Values estimated by a neural network (not simulated directly)

## W3Cu/a-HfO2
ML-r2SCAN results
remark: a learned potential made the glass; this method failed a lab check
effective work function: 3.9 eV

## crystalline MoWC2 on amorphous Al2O3
ML-r2SCAN results
remark: a learned potential made the glass; this method failed a lab check
effective work function: 4.2 eV

## largely disordered Ca3Sr/a-HfO2
ML-r2SCAN results
remark: a learned potential made the glass; this method failed a lab check
effective work function: 3.2 eV

## largely disordered HfPt/a-HfO2
ML-r2SCAN results
remark: a learned potential made the glass; this method failed a lab check
effective work function: 3.6 eV

## crystalline NbVN2/a-Al2O3
ML-r2SCAN results
remark: a learned potential made the glass; this method failed a lab check
effective work function: 3.5 eV

## crystalline Ru3Ni/a-HfSiO4, interfacial oxygen 7 nm⁻²
ML-r2SCAN results
remark: a learned potential made the glass; this method failed a lab check
effective work function: 5.9 eV

## MgV/a-HfO2
ML-r2SCAN results
remark: a learned potential made the glass; this method failed a lab check
effective work function: 3.3 eV

## ReIr/a-HfSiO4
ML-r2SCAN results
remark: a learned potential made the glass; this method failed a lab check
effective work function: 4.8 eV